Estimates from a network trained on simulations for real and hypothetical materials:

compound, symmetry, method, imaginary part of the dielectric constant due to interband transitions at 1 eV
ZnCr₆As, Ama2, ML-r2SCAN, 31.4
Hf4ScRu5, P4/mmm, ML-r2SCAN, 14.0
Ag₆O₂Se, C2/m, ML-r2SCAN, 4.36
Sr₄Ga₃Sb₃Au₅, C2/m, ML-r2SCAN, 20.2
Mg2Si2SnPd5PtRh6, I4mm, ML-r2SCAN, 42.8
InCa₁₂Mg₃, P4/mmm, ML-r2SCAN, 23.9
Ir₁₈Mo₁₅Zn₁₂Ta₂Sc₇, Pmn2₁, ML-r2SCAN, 37.9
Pd₂La₃Si₂N₃, I4/mmm, ML-r2SCAN, 8.7